Machine-learning estimates, not calculations

Q: What does surrogate HSE06 give for the C_i-Mn_i pair in diamond cubic Si (space group Fd-3m)?
A: The binding energy (positive if they attract) (C_i(-1) + Mn_i(0) → C_i–Mn_i(-1)) is 2.23 eV.

Q: What does ML-HSE06 give for a complex of Sr on the Zr site and W replacing a Zr atom in monoclinic ZrO2 (remark: shallow levels aren't counted)?
A: The location of ε(0/-1) above the valence band edge is 3.4 eV.

Q: What does ML-r2SCAN give for interstitial Ru atoms, q = +1 in HfO2 (space group P21/c) (monoclinic)?
A: The long-range migration barrier is 3.13 eV.

Task: estimate the ML-estimated HSE06 result for Se on O's site next to interstitial F in θ-Al2O3 (space group C2/m).
Answer: binding energy (attraction positive) for Se_O(+2) + F_i(0) → Se_O–F_i(+2) 2.22 eV

Q: What does surrogate r2SCAN give for Ar_int carrying total charge 0 in HfSiO4 (zircon-type)?
A: The migration energy is 0.17 eV.

Q: What does surrogate HSE06 give for Y occupying one O site and one C atom in place of a host Y atom side by side in cubic Y2O3 (remark: shallow levels aren't counted)?
A: The location of ε(-2/-4) above the valence band edge is 5 eV.

Task: estimate the surrogate HSE06 result for Li occupying one Ca site as a nearest neighbour of one Ga atom in place of a host Ca atom in fluorite CaF2.
Answer: binding energy associated with Ga_Ca(+1) + Li_Ca(0) → Ga_Ca–Li_Ca(+1) 0.37 eV

Task: estimate the ML-estimated HSE06 result for a complex of a Cl_i interstitial and a Cl_i interstitial in zinc-blende BAs (remark: shallow levels aren't counted).
Answer: +1/0 charge-state transition energy above the VBM 0.44 eV

Task: estimate the ML-predicted HSE06 result for a complex of oxygen on the arsenic site and tantalum on the gallium site in zinc-blende GaAs (remark: shallow levels aren't counted).
Answer: +1/0 level, VBM-referenced 0.99 eV

Task: estimate the surrogate HSE06 result for Li at a Hf site beside a B_Zr substitution in HfZrO4 (space group Pc) (an ordered alloy).
Answer: binding energy for E_F pinned at mid-gap 0.1 eV

Q: What does estimated HSE06 give for Ge on Ti's site next to Si on O's site in anatase TiO2 (space group I41/amd)?
A: The reaction energy gain for Ge_Ti(0) + Si_O(+6) → Ge_Ti–Si_O(+6) is 0.67 eV.

Task: estimate the ML-HSE06 result for the first-neighbour pair formed by a single H interstitial and Sb substituting for Si in sinoite (Si2N2O).
Answer: binding energy for Sb_Si(+1) + H_i(-1) → Sb_Si–H_i(0) 2.58 eV

Task: estimate the surrogate HSE06 result for the 1NN complex of the Y-on-Sr substitution with the N_O substitutional defect in tetragonal SrTiO3 (space group I4/mcm).
Answer: energy released by the reaction N_O(+5) + Y_Sr(+1) → N_O–Y_Sr(+6) 0.01 eV

Q: What does ML-HSE06 give for interstitial Ga atoms in the +3 charge state in rutile GeO2?
A: The long-range migration barrier is 0.29 eV.

Q: What does surrogate HSE06 give for the Ge_Ga-Se_O complex in InGaZnO4 (space group P2/m) (an ordered alloy) (remark: shallow levels aren't counted)?
A: The transition level for +2/+1 relative to the VBM is 0.43 eV.

Task: estimate the estimated HSE06 result for S on As moving with a neighbouring V_As carrying total charge 0 in AlAs (space group F-43m) (zinc-blende).
Answer: migration barrier 2.54 eV